These calculated values have been blurred a little, so none is exact

approximate HSE06 gives N on the O sublattice paired with C on the O sublattice at nearest-neighbour distance in baddeleyite-type HfO2 (remark: a level of C_O–N_O may be missing) a binding energy of the complex formed via C_O(+3) + N_O(-1) → C_O–N_O(+2) of 2.77 eV.
approximate HSE06 predicts that lanthanum in place of one hafnium atom paired with nitrogen substituting for oxygen in hafnon, HfSiO4 has a binding energy (positive if they attract) (La_Hf(-1) + N_O(-1) → La_Hf–N_O(-2)) of -0.43 eV.
approximate HSE06 predicts that Mg on Al's site next to Zr on Al's site in wurtzite AlN (space group P63mc) has a E_B (neutral) of 4.87 eV.
approximate HSE06 predicts that S occupying one P site next to O occupying one P site in zinc-blende GaP has a binding energy (positive if they attract) (O_P(+1) + S_P(+1) → O_P–S_P(+2)) of -0.41 eV.